formula, symmetry, method, hole mass [m_0]
tetragonal Cs2F6KPd, "I4/mmm, no. 139", ML-r2SCAN meta-GGA, 11.9
hexagonal lanthanum trifluoride, "P63cm, no. 185", ML-r2SCAN meta-GGA, 4.3